Estimated by a model fitted to DFT

monoclinic hafnium dioxide (P21/c), Si_{O}-Ag_{Hf} | estimated HSE06 (remark: shallow levels aren't counted) | transition level above valence band (+5/+3) 1.42 eV
4H-silicon carbide, Te_{Si}-As_{Si} | ML-predicted HSE06 (remark: shallow levels aren't counted) | transition level above valence band (+3/+2) 1.75 eV
alpha-quartz SiO2 (P3221), C on Si's site next to interstitial Li | surrogate HSE06 (remark: shallow levels aren't counted) | transition level above valence band (-1/-2) 7.55 eV
alpha-aluminium oxide, Zr_{Al}-Li_{Al} | ML-estimated HSE06 (remark: shallow levels aren't counted) | transition level above valence band (+1/0) 0.85 eV